These calculated values have been blurred a little, so none is exact

Sc substituting for Si immediately neighbouring the P-on-C substitution in 4H-SiC in P63mc was studied in approximate HSE06, where its binding energy (Fermi level at the valence band's top) equals -0.02 eV.

Substitutional F on the O site next to Mg occupying one Zn site in InGaZnO4 in P2/m (an ordered alloy) was studied in approximate HSE06, where its association energy for F_O(+1) + Mg_Zn(0) → F_O–Mg_Zn(+1) equals 0.18 eV.

Within approximate HSE06, a complex of N replacing an O atom and Ti at a Zr site in monoclinic ZrO2 in P21/c (remark: N_O–Ti_Zr(+5) may not be converged) is found to have a stabilization energy of the pair in N_O(+5) + Ti_Zr(0) → N_O–Ti_Zr(+5) of 0.99 eV.

Within approximate HSE06, a complex of Lu in place of one Hf atom and Lu replacing a Hf atom in baddeleyite-type HfO2 (remark: the host may rearrange around Lu_Hf–Lu_Hf(+1); a lower state of Lu_Hf–Lu_Hf(+1) may be missing) is found to have a fixed-charge binding energy (q = +1) of 1.36 eV.

N on the O site beside C in place of one Al atom in alpha-Al2O3 was studied in approximate HSE06 (remark: C_Al–N_O(+4) has rearranged away from the named sites), where its complex binding energy, C_Al(+1) + N_O(+3) → C_Al–N_O(+4) equals 2.67 eV.